Output of a DFT surrogate for real and hypothetical materials:

Calculations on the YHf2Rh3(001) surface (P4/mmm, #123) with ML-RPBE yield a RPBE-calculated oxygen adsorption energy ΔE_O* of -2.14 eV.
With ML-PBEsol + SOC, we obtain for YCo3P2 (P6/mmm, #191) an intrinsic resistivity at 300 K of 27.5 μΩ cm.
Calculations on the interface of Ga0.25In0.75As with In0.625Al0.3125Ga0.0625As (substrate: In0.25Al0.75As(110)) with ML-HSE06 + SOC (remark: this method failed a lab check) yield a valence band lineup (first layer measured from the second layer) of 0.20 eV.
Calculations on the interface of GaSb with Ga0.625In0.375Sb (substrate: AlSb(110)) with ML-HSE06 + SOC (remark: this method failed a lab check) yield a conduction band lineup (second layer measured from the first layer) of -0.02 eV.